These calculated values have been blurred a little, so none is exact.

Turning to a defect pair of Ti replacing Hf and La replacing Hf in monoclinic ordered Hf0.5Zr0.5O2 (Pc, No. 7, ordered mixed crystal) (remark: the host may rearrange around La_Hf–Ti_Hf(+1); the host may rearrange around La_Hf(+1)), the approximate HSE06 Eb for (La_Hf-Ti_Hf)• from La_Hf• + Ti_Hf× (positive = bound) amounts to 0.46 eV.
Here the E(d = 3.73 Å) − E(nearest pair) for q = +1 (lowest found) for a defect pair of Zn replacing Ga and F replacing N in wurtzite gallium nitride is given by approximate r2SCAN as about 0.75 eV.
For substitutional S on Ge site 7 (3 Ti, 2 Ge and 1 Si neighbors) in plane 1 of the amorphous Ti0.50(Si,Ge)0.50/Si0.5Ge0.5 contact (wide sample 3), the approximate r2SCAN (Ansatz, on VASP's structure) ΔΦBn is -0.10 eV.
For the gallium dopant occupying germanium site 4 in atomic plane 2, surrounded by 1 Ti, 3 Ge and 1 Si atoms, in sample 4 of the interface between Si0.5Ge0.5 and amorphous Ti0.33(Si,Ge)0.67, the approximate HSE06 + SOC ΔΦBn is 0.20 eV.
With approximate HSE06, the metastable (−1/0) acceptor level above the valence band for a defect pair of Cu in an interstitial position and S replacing O in monoclinic hafnia (remark: a level of S_O–Cu_i may be missing) is 4.98 eV.
The approximate r2SCAN with hybrid band edges result for the valence-edge offset (barrier for holes) of the a-Hf0.9B0.1O1.95/Si interface (remark: a learned potential made the glass; this method failed its lab check) is about 4.12 eV.
Approximate HSE06 puts the energy at the top of the highest solute-atom jump for vacancy-mediated C diffusion on the O sublattice in hexagonal lanthana (P-3m1, No. 164, q = 0) at about 1.58 eV.
Approximate HSE06 predicts the Eb for (S_O-O_i)•• from S_O• + O_i• (positive = bound) for a defect pair of an O self-interstitial and S replacing O in alpha-quartz silica (P3221, No. 154) (remark: S_O–O_i(+2) has rearranged away from the named sites; the host may rearrange around S_O–O_i(+2)) to be 3.8 eV.
